ML estimates for real and hypothetical materials (not calculations)

Pr2Cd6Se3O16 [P42/mnm]; ML-r²SCAN (remark: without LO-TO splitting); top zone-centre optical mode: 779 cm⁻¹
amorphous Si46As11S26Se17; ML-r2SCAN with HSE06's shift (remark: a learned potential made the glass; this method failed a lab check); estimated Tauc gap energy E$_{T}$: 2.04 eV
Ca2MnCuAs2P [P4/mmm]; ML-r²SCAN; ΔE$_{f}$: -0.92 eV per atom
Li4Ni3V3Sb2O16 [C2/m]; ML-r2SCAN+U; compression modulus: 125 GPa
La$_{3}$O$_{2}$ [P$\bar{3}$m1, trigonal]; ML-r²SCAN; ΔE$_{f}$: -2.35 eV per atom
Rb$_{4}$VU$_{3}$O$_{12}$ [Im$\bar{3}$m, cubic]; ML-r2SCAN+U; ΔE$_{f}$: -2.97 eV per atom
Ta$_{3}$Ca on amorphous Al$_{2}$O$_{3}$; ML-r²SCAN (remark: a learned potential made the glass; this method failed a lab check); WF_eff: 3.28 eV
calcium metasilicate (CaSiO$_{3}$) [P$\bar{1}$, triclinic]; ML-r2SCANh; ε$_{inf}$: 2.69